Machine-learning estimates, not calculations

{"compound": "baddeleyite-type HfO₂", "system": "calcium-for-hafnium substitution complexed with a nickel interstitial defect", "method": "surrogate DFT-HSE06", "remark": "shallow levels aren't counted", "trap level Et − Ev (+/0) [eV]": 1.7}